## Ca2TiSe4 (1 0 0) (Fd-3m)
ML-r2SCAN meta-GGA results
surface energy per unit area: 0.4 J m-2